Surrogate-model predictions for real and hypothetical materials:

Calculations on calcium in iridium at 450 K with ML-DFT-r2SCAN yield a free energy of segregation to grain boundaries of -1.54 eV.

With ML-DFT-r2SCAN, we obtain for La in Pt at 800 K a free energy of segregation to grain boundaries of -1.36 eV.